Estimates from a network trained on simulations for known or invented materials (not simulated directly)

Calculations on Sr on K's site in KBaBi (F-43m) with ML-HSE06 hybrid DFT (remark: further charges may be stable) yield a (0/1-) acceptor level above the valence band of 1.59 eV.

With ML-HSE06+SOC, we obtain for a Si₀.₅₆₂₅Ge₀.₄₃₇₅/Si₀.₄₆₈₇₅Ge₀.₅₃₁₂₅ heterostructure, coherently strained to (001)-oriented Si (remark: this method failed a lab check) a CBO (second layer relative to the first layer) of 0.04 eV.

Calculations on K₄Sr₆Ag₂Sb₈S₂₃ (Pmm2) with ML-HSE06 hybrid DFT yield a high-frequency relative permittivity of 6.28.

With ML-r2SCAN with HSE06 band edges, we obtain for a S_N center in ordered In₀.₂₅Ga₀.₇₅N (Cm) (remark: further charges may be stable) a (1+/0) donor level above the valence band of 2.15 eV.

Calculations on the (10-10) surface of Y3GaN4 (R-3m) with ML-r2SCAN meta-GGA yield a valence band maximum below the vacuum level of 3.48 eV.

With ML-r2SCAN meta-GGA, we obtain for ruthenium dioxide/H-terminated diamond(110) a specific interface energy γi of 0.45 J/m².

Calculations on K₂SnAs₂S₆ (P-3) (T = 300 K) with ML-r2SCAN+rVV10 yield an isotope-pure lattice thermal conductivity (LTC) of 1.48 W/(m K).

With ML-r2SCAN+rVV10 with HSE06 band edges, we obtain for tantalum(110) on germanium dioxide (0001) (quartz structure) an n-SBH of 0.72 eV.

Calculations on Ge₂OF₃ (Imma) with ML-r2SCAN+U yield a hole mass of 1.84 m_e.

Calculations on amorphous ScAsSbSe (atomic ratio Sc:As:Sb:Se = 10:18:21:51) with ML-HSE06 hybrid DFT (remark: a learned potential made the glass) yield an estimated band gap (tail states excluded) of 1.96 eV.

With ML-r2SCAN+U, we obtain for Rb₆Na₂Mn₃PtO₁₆ (C2) a me* of 16.6 m_e.

With ML-r2SCAN meta-GGA, we obtain for BiSc2NbO8 (Cmmm) a me* of 0.51 m_e.

Calculations on a film of F-43m gallium arsenide (110) on R-3c chromia(01-12) with ML-r2SCAN+rVV10 (remark: this method failed a lab check) yield a W_sep of 0.72 J/m².

Calculations on amorphous ZnAgTe (atomic ratio Zn:Ag:Te = 33:11:56) with ML-r2SCAN+rVV10 (remark: a learned potential made the glass) yield a ΔE_form of -0.29 eV atom⁻¹.

Calculations on amorphous Te₂₈.₅Ba₁₇.₄O₁₃.₅N₄₀.₆ with ML-r2SCAN with HSE06's shift (remark: a learned potential made the glass; this method failed a lab check) yield an estimated optical band gap (Tauc) of 2.35 eV.

With ML-r2SCAN meta-GGA, we obtain for an isolated Ga impurity in Fe (iron) (Fm-3m) a heat of solution ΔH_sol from the pure element of -0.40 eV.

Calculations on Y0.5Bi0.5ScO3/LaGa0.5In0.5O3 on KTa0.25Nb0.75O3(001) with an ML model of a dielectric-dependent hybrid+SOC (remark: this method failed a lab check) yield a CBO (second layer relative to the first layer) of 0.19 eV.

Calculations on Cu₃Au(111) on titanium dioxide (100) (rutile structure) with ML-r2SCAN+rVV10 (remark: this method failed a lab check) yield a W_sep of 0.65 J/m².

Calculations on PdGa₅/SiGe(100) with ML-r2SCAN with HSE06 band edges (remark: this method failed a lab check) yield an n-SBH of 0.80 eV.

Calculations on NbCoNiCu (Pmmm) with ML-r2SCAN meta-GGA yield a G-modulus of 81 GPa.

With ML-r2SCAN meta-GGA, we obtain for ZnV₂O₆ (zinc metavanadate) (C2/m) a me* of 3.6 m_e.

Calculations on Zn dissolved in Ag at 600 K with ML-r2SCAN meta-GGA yield a ΔG_seg at grain boundaries of -0.14 eV.

With ML-r2SCAN meta-GGA, we obtain for a (20-21) slab of MoC (molybdenum monocarbide) (P-6m2) a γ_surf of 3.56 J/m².

Calculations on Al3Sc(111) on La2SiO5(100) (X1 oxyorthosilicate structure) with ML-r2SCAN+rVV10 (remark: this method failed a lab check) yield a W_sep of 1.05 J/m².

Calculations on β-Al0.25In0.25Ga1.5O3/β-Sc2O3 on β-Al0.25In0.25Ga1.5O3(−201) with an ML model of a dielectric-dependent hybrid+SOC (remark: this method failed a lab check) yield a CBO (second layer relative to the first layer) of 1.23 eV.

Calculations on the K₂NbV₃NiO₁₂ (11-22) surface (P312) with ML-r2SCAN+U yield a valence band maximum below the vacuum level of 6.94 eV.

Calculations on the (112) surface of LaCrFeC2 (I-4m2) with an ML model of the study of adsorption in HSE06+D4 (starting from r2SCAN+rVV10's structures) yield an energy change on oxygen adsorption using the HSE06 hybrid functional with Grimme's D4 dispersion of -1.76 eV.

With ML-r2SCAN+rVV10, we obtain for rhodium(001) on titanium disilicide (111) (C54 structure) (remark: this method failed a lab check) a W_sep of 5.00 J/m².

Calculations on antimony/InAlP₂(110) with ML-r2SCAN with HSE06 band edges (remark: this method failed a lab check) yield an n-SBH of 1.06 eV.

With ML-r2SCAN with HSE06 band edges, we obtain for MgAg on 4H-SiC(0001) (remark: this method failed a lab check) an n-SBH of 1.43 eV.

Calculations on Mg₅Te₄O (Immm) with ML-r2SCAN meta-GGA yield a hole mass of 0.46 m_e.

Calculations on P6₃mc cadmium selenide (10-10) on C2/m HgCdO₂(11-1) with ML-r2SCAN+rVV10 with HSE06 band edges yield a VBO (film relative to the substrate) of 0.62 eV.